According to ML-hybrid DFT (HSE06), C18H13BrO2S in P21, no. 4 has a predicted band gap of 3.6 eV.
According to ML-DFT (r2SCAN), InRu5B2 in I4/mcm, no. 140 (remark: without LO-TO splitting) has a highest zone-center phonon frequency of 581 cm⁻¹.
At the ML-r2SCAN with HSE06 band edges level, N on Sn's site in RbSn3As3 in Pnma (remark: further charges may be stable) shows a transition level above valence band (0/-1) of 0.5 eV.
At the ML-r2SCAN+rVV10 level, amorphous Ge44Sb20Te36 (remark: a learned potential made the glass) shows a density of 5.6 g/cm³.